Values estimated by a neural network for materials that may not exist (not first-principles results).

When selenium vacancy (V_Se) diffusion in GeSe2 (germanium(IV) selenide) [Fdd2] (ion charge: -2, path: the easiest) is calculated with ML-r2SCAN on a learned potential's paths, the migration barrier Em is 0.71 eV.
When Te_i diffusion in Be3MgTe4 [P-43m] (path: the easiest) is calculated with ML-r2SCAN+rVV10 on a learned potential's paths, the migration barrier Em is 0.15 eV.
We ran ML-HSE06 on a learned potential's paths on F_i diffusion in MgF2 (magnesium difluoride) [P4_2/mnm] (ion charge: -1, path: the easiest) and found that its migration barrier Em is 0.02 eV.
We ran ML-r2SCAN on a learned potential's paths on lithium vacancy (V_Li) diffusion in Li2SiO3 (dilithium metasilicate) [I-4] (ion charge: 1, path: the easiest) and found that its migration barrier Em is 0.57 eV.
We ran ML-r2SCAN on a learned potential's paths on sulfur vacancy (V_S) diffusion in Si2IrS [I-42d] (path: the easiest) and found that its migration barrier Em is 2.31 eV.
When Gd migration by the interstitial mechanism in Gd2WO6 [P212121] (charge: 3, path: the easiest) is calculated with ML-r2SCAN on a learned potential's paths, the migration barrier Em is 0.58 eV.
We ran ML-r2SCAN on a learned potential's paths on oxygen vacancy (V_O) diffusion in Mo11In6Sr2O44 [P-3m1] (ion charge: -2, path: the easiest) and found that its migration barrier Em is 0.92 eV.
We ran ML-HSE06 on a learned potential's paths on zinc vacancy (V_Zn) diffusion in MgZn2O3 [Immm] (ion charge: 2, path: the easiest) and found that its migration barrier Em is 0.93 eV.
When Sr_i diffusion in SrS (strontium monosulfide) [Fm-3m] (ion charge: 2, path: the easiest) is calculated with ML-r2SCAN+rVV10 on a learned potential's paths, the migration barrier Em is 0.96 eV.
We ran ML-r2SCAN on a learned potential's paths on samarium vacancy (Vac_Sm) diffusion in scheelite-type samarium orthovanadate (ion charge: 3, path: the easiest) and found that its migration barrier Em is 2.96 eV.
When Mg migration by the vacancy mechanism in ZnMg7Te8 [F-43m] (charge: 2, path: the easiest) is calculated with ML-r2SCAN+rVV10 on a learned potential's paths, the migration barrier Em is 0.80 eV.
When O_i diffusion in Y2BaSi3O10 [P2_1/m] (path: the easiest) is calculated with ML-HSE06 on a learned potential's paths, the migration barrier Em is 0.90 eV.
When barium vacancy (V_Ba) diffusion in BaGeSi3O9 [P-6c2] (ion charge: 2, path: the easiest) is calculated with ML-r2SCAN on a learned potential's paths, the migration barrier Em is 1.75 eV.
When magnesium vacancy (V_Mg) diffusion in MgBiO4B [Pnma] (ion charge: 2, path: the easiest) is calculated with ML-HSE06 on a learned potential's paths, the migration barrier Em is 2.35 eV.
When Cd_i diffusion in CdGeAs2 (cadmium germanium diarsenide) [I-42d] (ion charge: 2, path: the easiest) is calculated with ML-HSE06 on a learned potential's paths, the migration barrier Em is 0.36 eV.
When rubidium vacancy (V_Rb) diffusion in CrRbP2S7 [C2] (ion charge: 2, path: the easiest) is calculated with ML-HSE06 on a learned potential's paths, the migration barrier Em is 0.73 eV.
When calcium vacancy (V_Ca) diffusion in FeCaSi2O6 [C2/c] (ion charge: 2, path: the easiest) is calculated with ML-HSE06 on a learned potential's paths, the migration barrier Em is 1.88 eV.
We ran ML-r2SCAN on a learned potential's paths on O_i diffusion in InLa2O [Cmcm] (path: the easiest) and found that its migration barrier Em is 0.88 eV.
When Al migration by the vacancy mechanism in MgAl2SiP4 [Cm] (charge: 3, path: the easiest) is calculated with ML-HSE06 on a learned potential's paths, the migration barrier Em is 1.34 eV.
When S_i diffusion in ordered Mg0.2Zn0.8S [I-4m2] (path: the easiest) is calculated with ML-r2SCAN on a learned potential's paths, the migration barrier Em is 0.44 eV.
When Cs migration by the vacancy mechanism in Cs2S [P63/mmc] (charge: 2, path: the easiest) is calculated with ML-HSE06 on a learned potential's paths, the migration barrier Em is 0.22 eV.
We ran ML-r2SCAN+rVV10 on a learned potential's paths on Rb migration by the interstitial mechanism in CsRbNpO4 [I4mm] (charge: 2, path: the easiest) and found that its migration barrier Em is 0.35 eV.
When oxygen vacancy (V_O) diffusion in Nd2CuO4 (neodymium copper oxide) [I4/mmm] (ion charge: -2, path: the easiest) is calculated with ML-r2SCAN on a learned potential's paths, the migration barrier Em is 0.79 eV.
We ran ML-r2SCAN+rVV10 on a learned potential's paths on sulfur vacancy (V_S) diffusion in BeS (beryllium monosulfide) [Fm-3m] (ion charge: -2, path: the easiest) and found that its migration barrier Em is 1.74 eV.
When Pd_i diffusion in PdPbLi4O6 [C2] (ion charge: 2, path: the easiest) is calculated with ML-r2SCAN on a learned potential's paths, the migration barrier Em is 0.90 eV.
We ran ML-r2SCAN on a learned potential's paths on S migration by the vacancy mechanism in Cu2S [P43212] (charge: 2, path: the easiest) and found that its migration barrier Em is 0.77 eV.
We ran ML-r2SCAN on a learned potential's paths on silver vacancy (V_Ag) diffusion in Ag (metallic silver) (path: the easiest) and found that its migration barrier Em is 0.55 eV.
We ran ML-r2SCAN on a learned potential's paths on Zn migration by the vacancy mechanism in ZnRhScO4 [R3m] (charge: 2, path: the easiest) and found that its migration barrier Em is 0.75 eV.
When O migration by the vacancy mechanism in Ba2Sr4Ge3O12 [P1] (charge: -2, path: the easiest) is calculated with ML-HSE06 on a learned potential's paths, the migration barrier Em is 0.44 eV.
When S_i diffusion in Zr3Se2S2 [C2/m] (path: the easiest) is calculated with ML-r2SCAN on a learned potential's paths, the migration barrier Em is 1.00 eV.
We ran ML-HSE06 on a learned potential's paths on potassium vacancy (V_K) diffusion in LaKO2 [R-3m] (ion charge: 2, path: the easiest) and found that its migration barrier Em is 0.52 eV.
When platinum vacancy (V_Pt) diffusion in Au2W6Pt3Ir45Ta4 [Fddd] (path: the easiest) is calculated with ML-r2SCAN on a learned potential's paths, the migration barrier Em is 3.25 eV.